Crystal	Theory	Remark	Electron barrier height [eV]
orthorhombic NbB(010)/monoclinic As2Se3(010)	ML-r2SCAN+rVV10 with HSE06 band edges	this method failed a lab check	1.18
fluorite-type PtIn2(111)/orthorhombic GeSe(100)	ML-r2SCAN+rVV10 with HSE06 band edges	this method failed a lab check	0.68
I41/amd Sn(110) on I-42d CuAlSe2(101)	ML-r2SCAN+rVV10 with HSE06 band edges	this method failed a lab check	1.25
cubic Co2MnSi(111)/hexagonal CaIn2P2(0001)	ML-r2SCAN+rVV10 with HSE06 band edges	this method failed a lab check	1.10
full-Heusler Co2MnAl(111)/trigonal Pr2O3(01-11)	ML-r2SCAN+rVV10 with HSE06 band edges	this method failed a lab check; 4f levels left out	1.64
cubic TaIr3(110)/tetragonal CsAgO(110)	ML-r2SCAN+rVV10 with HSE06 band edges	this method failed a lab check	0.33
rutile-type RuO2(100)/orthorhombic LiC(112)	ML-r2SCAN+rVV10 with HSE06 band edges	this method failed a lab check	2.21
P6222 TaGe2(0001) on F-43m CdS(110), fit 3	ML-r2SCAN+rVV10 with HSE06 band edges	this method failed a lab check	0.15
orthorhombic AuSn4(001)/cubic BaSnO3(100)	ML-r2SCAN+rVV10 with HSE06 band edges	this method failed a lab check	-0.28
tetragonal CuAl2(110)/cubic BP(110)	ML-r2SCAN+rVV10 with HSE06 band edges	this method failed a lab check	1.33
body-centered cubic Na(110)/cubic PbTe(110)	ML-r2SCAN+rVV10 with HSE06 band edges	this method failed a lab check	-0.54
Pmmn Cu3Sn(100) on P42/nmc HfO2(001), fit 2	ML-r2SCAN+rVV10 with HSE06 band edges	this method failed a lab check	1.77